Estimates from a network trained on simulations for materials that may not exist:

When Zn2Pd2Sb (space group C2/c, #15) is calculated with ML-DFT-r2SCAN, the predicted VBM–CBM gap is 0.00 eV.

We ran ML-r²SCAN with hybrid band edges on the a-In0.8Nb0.2O1.7/1L-MoTe2 insulator-semiconductor interface (remark: a learned potential made the glass; this method failed a lab check) and found that its electron barrier height is -0.68 eV.

We ran ML-DFT-r2SCAN on CrPa4O10 (space group P-1, #2) and found that its plasma energy is 0.77 eV.

We ran ML-r²SCAN+U on InVO3 (space group P2_1/c, #14) and found that its average linear thermal expansivity at room temperature is 7.8 10⁻⁶/K.

We ran ML-r²SCAN with HSE06 band edges on a La_Ag center in La2AgSbS5 (space group Cmc2_1, #36) (remark: further charges may be stable) and found that its (+1/0) CTL above the VBM is 1.13 eV.

When Zr4ON (10-1) (space group P2_1/c, #14) is calculated with ML-DFT-r2SCAN, the surface energy σ is 2.04 J m-2.

When Ba2Be2ZrO6 (space group R-3m, #166) is calculated with ML-DFT-r2SCAN, the total (electronic + ionic) dielectric constant is 20.1.

We ran ML-r²SCAN+rVV10 on YAu3Zn3 (space group R-3) and found that its shear modulus G is 27.0 GPa.

We ran ML-r²SCAN+rVV10 on CsIn5Ag4S10 (space group Pc) and found that its bulk modulus B0 is 43.7 GPa.

We ran an ML model of a dielectric-dependent hybrid+SOC on the interface of LaGaO3 with SrGe0.75Hf0.25O3, strained to SrSnO3 (001) (remark: this method failed a lab check) and found that its VBM of LaGaO3 relative to SrHf0.25Ge0.75O3 is -0.09 eV.

We ran ML-r²SCAN+rVV10 on bilayer MnGeTe3 (remark: this method failed a lab check) and found that its work of separation is 0.325 J m-2.

When SrSnBa2F2 (space group P4mm, #99) is calculated with ML-DFT-HSE06, the predicted VBM–CBM gap is 0.41 eV.

We ran ML-r²SCAN with HSE06 band edges on Fe on Ca's site in Sr2CaO3 (space group P-3m1) (remark: further charges may be stable) and found that its (+1/0) CTL above the VBM is 2.49 eV.

We ran ML-DFT-r2SCAN on Mn5Co6Zn (space group Pm) and found that its shear modulus G is 95 GPa.

We ran ML-RPBE on MgRh2O4 (311) (space group Fd-3m, #227) and found that its adsorption energy of HCOO calculated with the RPBE functional is -1.87 eV.

We ran ML-r²SCAN+rVV10 on glassy PbO–MgO (76 mol% PbO, 24 mol% MgO) (remark: a learned potential made the glass) and found that its energy of formation ΔEf is -1.54 eV/atom.

We ran ML-r²SCAN+rVV10 on the 1L-ZrS3/Co(0001) interface and found that its work of adhesion W_adh for rigid separation is 2.44 J m-2.

We ran ML-r²SCAN+rVV10 on Sr2Ti2Bi10WO24 (space group P2, #3) and found that its me* is 0.92 m_0.

When a pair of Sc_Te and Te_Sc antisite defects in LaScTeO6 (space group P-31c, #163) (charge: 0) is calculated with ML-r²SCAN+U, the site-exchange energy for two neighboring atoms is 2.34 eV.

When the PtIn2/SiGe(110) contact is calculated with ML-r²SCAN with HSE06 band edges (remark: this method failed a lab check), the φBn is 0.83 eV.

When amorphous Ga0.5Y0.5O1.29N0.14 on 4H-SiC is calculated with ML-r²SCAN with hybrid band edges (remark: a learned potential made the glass; this method failed a lab check), the electron barrier height is -0.27 eV.

When amorphous Ge39In34Ga27 oxide is calculated with ML-r²SCAN+rVV10 (remark: a learned potential made the glass), the Young's modulus of elasticity is 93 GPa.

We ran ML-r²SCAN+rVV10 on La5Ge3N (space group I4/mcm) and found that its enthalpy of formation is -1.08 eV/atom.

When Pr3RuClO2 (space group Pnma, #62) is calculated with ML-r²SCAN+rVV10 (remark: 4f levels left out), the predicted VBM–CBM gap is 0.00 eV.

We ran ML-DFT-r2SCAN on Ba7PbO8 (space group R3m, #160) and found that its optical dielectric constant is 4.30.

When CaTiZn2Ir5 (space group P-1, #2) is calculated with ML-DFT-PBEsol, the electrical resistivity at 300 K is 56 μΩ-cm.

When In0.4375Ga0.5625As/Al0.375Ga0.625Sb on Al0.625Ga0.375Sb(001) is calculated with ML-HSE06+SOC (remark: this method failed a lab check), the CBM of Al0.375Ga0.625Sb relative to In0.4375Ga0.5625As is 1.15 eV.

We ran ML-r²SCANh on Hg2ZrO4 (space group Pbam) (remark: without LO-TO splitting) and found that its highest Γ-point phonon frequency is 660 cm-1.

When a-Fe72Co11B5P12 (at.%) is calculated with ML-DFT-r2SCAN (remark: a learned potential made the glass), the density (d) is 7.36 g/cm3.

When amorphous Si53Y24Zr23 oxynitride with 70% N is calculated with ML-r²SCAN with HSE06's shift (remark: a learned potential made the glass; this method failed a lab check), the predicted Tauc gap is 3.48 eV.

We ran ML-DFT-r2SCAN on WB2 on Si(110) and found that its interface energy per unit area is 1.50 J m-2.

When titanite (CaTiSiO5) (space group C2/c, #15) is calculated with ML-PBE0, the predicted VBM–CBM gap is 5.54 eV.